Estimated by a model fitted to DFT

Q: What does ML-predicted hybrid DFT (HSE06) give for a nearest-neighbor Cl<sub>O</sub>–F<sub>i</sub> pair in ZnO (zinc oxide)?
A: The binding energy of the complex for E<sub>F</sub> at midgap (isolated defects minus complex) is 0.76 eV.

Q: What does estimated hybrid DFT (HSE06) give for B on Si's site next to Be on Si's site in alpha-quartz SiO2 (space group P3221)?
A: The binding energy of the complex for (B<sub>Si</sub>–Be<sub>Si</sub>)[-] from B<sub>Si</sub>[-] + Be<sub>Si</sub>[0] (isolated defects minus complex) is 1.43 eV.

Q: What does surrogate hybrid DFT (HSE06) give for a nearest-neighbor H<sub>i</sub>–Ni<sub>i</sub> pair in monoclinic HfO<sub>2</sub> (space group P2<sub>1</sub>/c, no. 14)?
A: The binding energy of the complex for E<sub>F</sub> at midgap (isolated defects minus complex) is -0.12 eV.

Task: estimate the ML-predicted hybrid DFT (HSE06) result for a nearest-neighbor S<sub>As</sub>–Ti<sub>Ga</sub> pair in CuAu-type In<sub>0.5</sub>Ga<sub>0.5</sub>As (ordered alloy phase).
Answer: binding energy of the complex for neutral pair from neutral constituents (isolated defects minus complex) -0.11 eV

Q: What does ML-hybrid DFT (HSE06) give for Be on Al's site next to Lu on Al's site in alpha-Al2O3 (space group R-3c)?
A: The binding energy of the complex for E<sub>F</sub> at midgap (isolated defects minus complex) is 0.23 eV.

Task: estimate the ML-predicted hybrid DFT (HSE06) result for a nearest-neighbor P<sub>S</sub>–Cu<sub>i</sub> pair in molybdenite (MoS<sub>2</sub>) (space group P6<sub>3</sub>/mmc, no. 194).
Answer: binding energy of the complex for neutral pair from neutral constituents (isolated defects minus complex) 2.01 eV

Task: estimate the ML-hybrid DFT (HSE06) result for a nearest-neighbor In<sub>Ga</sub>–Mo<sub>Ga</sub> pair in monoclinic Ga<sub>2</sub>O<sub>3</sub>.
Answer: binding energy of the complex for (In<sub>Ga</sub>–Mo<sub>Ga</sub>)[2+] from In<sub>Ga</sub>[0] + Mo<sub>Ga</sub>[2+] (isolated defects minus complex) -0.03 eV

Q: What does surrogate hybrid DFT (HSE06) give for a nearest-neighbor I<sub>As</sub>–Cr<sub>i</sub> pair in AlAs (aluminum arsenide)?
A: The binding energy of the complex for E<sub>F</sub> at the VBM (isolated defects minus complex) is -1.03 eV.

Q: What does ML-estimated hybrid DFT (HSE06) give for a nearest-neighbor C<sub>O</sub>–O<sub>i</sub> pair in monoclinic ZrO<sub>2</sub> (space group P2<sub>1</sub>/c, no. 14)?
A: The binding energy of the complex for E<sub>F</sub> at the CBM (isolated defects minus complex) is -0.59 eV.

Q: What does ML-estimated hybrid DFT (HSE06) give for a nearest-neighbor Na<sub>Hf</sub>–Ta<sub>Hf</sub> pair in ordered Hf<sub>0.5</sub>Zr<sub>0.5</sub>O<sub>2</sub> (space group Pc, no. 7) (ordered alloy phase)?
A: The binding energy of the complex for (Na<sub>Hf</sub>–Ta<sub>Hf</sub>)[2+] from Na<sub>Hf</sub>[+] + Ta<sub>Hf</sub>[+] (isolated defects minus complex) is 0.08 eV.

Task: estimate the ML-hybrid DFT (HSE06) result for a nearest-neighbor B<sub>C</sub>–Li<sub>i</sub> pair in 4H-SiC (space group P6<sub>3</sub>mc, no. 186).
Answer: binding energy of the complex for (B<sub>C</sub>–Li<sub>i</sub>)[+] from B<sub>C</sub>[0] + Li<sub>i</sub>[+] (isolated defects minus complex) 0.63 eV

Task: estimate the estimated hybrid DFT (HSE06) result for a nearest-neighbor V<sub>Be</sub>–Cl<sub>i</sub> pair in α-BeO.
Answer: binding energy of the complex for (V<sub>Be</sub>–Cl<sub>i</sub>)[2+] from V<sub>Be</sub>[+] + Cl<sub>i</sub>[+] (isolated defects minus complex) 2.56 eV